Estimates for ideal, clean interfaces

I41/amd YSi2(103) on P63/mmc Tm(0001) by estimated r2SCAN+rVV10 => work of separation 2.7 J/m²
Ru (0001)/CaMg2N2 (0001) stack by estimated r2SCAN+rVV10 (remark: this method failed a lab check: work of separation) => work of separation 1.52 J/m²
Si (100)/Hg3S2Cl2 (100) stack by estimated r2SCAN+rVV10 => work of separation 1.52 J/m²
Fdd2 Y3Ge5(001) on I4/mmm SnF4(001) by estimated r2SCAN+rVV10 (remark: this method failed a lab check: work of separation) => work of separation 1.07 J/m²
Im-3m Li(110) on P63/mmc MnBi(10-10) by estimated r2SCAN+rVV10 => work of separation 1.55 J/m²
IrO2 (100)/ZrB2 (0001) stack by estimated r2SCAN+rVV10 => work of separation 6.1 J/m²
Pbam Ti9Se2(010) on Pnma Ca2SiO4(100) by estimated r2SCAN+rVV10 (remark: this method failed a lab check: work of separation) => work of separation 1.24 J/m²
NaI (100)/Si2CN4 (100) stack by estimated r2SCAN+rVV10 => work of separation 0.49 J/m²
TiGe2 (010)/BaNiF6 (11-20) stack by estimated r2SCAN+rVV10 (remark: this method failed a lab check: work of separation) => work of separation 2.37 J/m²
CuAu3 (100)/Mg (0001) stack by estimated r2SCAN+rVV10 => work of separation 2.71 J/m²
CaMg2As2 (0001)/Bi2Se3 (0001) stack by estimated r2SCAN+rVV10 => work of separation 0.66 J/m²
InS (100)/BaCu2O2 (001) stack by estimated r2SCAN+rVV10 => work of separation 1.02 J/m²
WTe2 (001)/Be (10-11) stack by estimated r2SCAN+rVV10 => work of separation 0.3 J/m²
Ir (110)/NbGe2 (10-11) stack by estimated r2SCAN+rVV10 => work of separation 4.61 J/m²
In (110)/YOF (0001) stack by estimated r2SCAN+rVV10 (remark: this method failed a lab check: work of separation) => work of separation 0.28 J/m²
NdBO3 (011)/SiS2 (100) stack by estimated r2SCAN+rVV10 => work of separation 0.28 J/m²